Ni(111) on NaF(001) (rock salt structure) by ML-r2SCAN+rVV10 with HSE06 band edges → electron Schottky barrier 4.02 eV